Properties predicted by machine learning for real and hypothetical materials:

We ran ML-DFT-r2SCAN on a-Zr$_{0.65}$Bi$_{0.23}$B$_{0.12}$O$_{0.48}$N$_{0.9}$ (remark: a learned potential made the glass) and found that its total dielectric constant (electronic + ionic) is 29.
We ran ML-DFT-r2SCAN on a-Sr$_{0.55}$Ti$_{0.29}$Sc$_{0.16}$ON$_{0.25}$ (remark: a learned potential made the glass) and found that its total dielectric constant (electronic + ionic) is 16.
We ran ML-DFT-r2SCAN on a-S$_{93}$Al$_{7}$ (remark: a learned potential made the glass) and found that its total dielectric constant (electronic + ionic) is 5.0.
We ran ML-DFT-r2SCAN on amorphous Ta$_{2}$O$_{5}$-doped SiO$_{2}$ (17.6 mol% Ta$_{2}$O$_{5}$) (remark: a learned potential made the glass) and found that its total dielectric constant (electronic + ionic) is 6.4.
When a-Al$_{0.83}$La$_{0.17}$O$_{1.07}$N$_{0.29}$ is calculated with ML-DFT-r2SCAN (remark: a learned potential made the glass), the total dielectric constant (electronic + ionic) is 12.
When a-Ga$_{2}$O$_{3}$-La$_{2}$O$_{3}$-ZrO$_{2}$-Al$_{2}$O$_{3}$ (27.6 mol% ZrO$_{2}$, 19 mol% La$_{2}$O$_{3}$ and 8.6 mol% Al$_{2}$O$_{3}$, balance Ga$_{2}$O$_{3}$) is calculated with ML-DFT-r2SCAN (remark: a learned potential made the glass), the total dielectric constant (electronic + ionic) is 16.
When a-Si$_{0.49}$B$_{0.28}$Y$_{0.23}$O$_{0.7}$N$_{0.7}$ is calculated with ML-DFT-r2SCAN (remark: a learned potential made the glass), the total dielectric constant (electronic + ionic) is 9.
We ran ML-DFT-r2SCAN on a-Se$_{40}$Si$_{32}$Te$_{19}$Ge$_{9}$ (remark: a learned potential made the glass) and found that its total dielectric constant (electronic + ionic) is 9.